Machine-learning estimates for real and hypothetical materials (not calculations)

When the (11-1) surface plane of BaTe2O5 (C2/c) (from the bulk band edges) is calculated with ML-HSE, the ionization potential is 6.0 eV.

We ran ML-HSE on the (001) surface of Ca2B2O5 (P212121) (from the bulk band edges) and found that its ionization potential is 7.1 eV.